# Properties predicted by machine learning for materials that may not exist

| Formula | Functional | Remark | Result |
|---|---|---|---|
| Zn in Ni at 600 K | ML-r2SCAN | - | grain boundary segregation free energy -0.17 eV |
| amorphous Zr43Bi25Si18Ti14 oxide | ML-r2SCAN with HSE06's shift | a learned potential made the glass; this method failed a lab check | predicted Tauc optical gap 4.09 eV |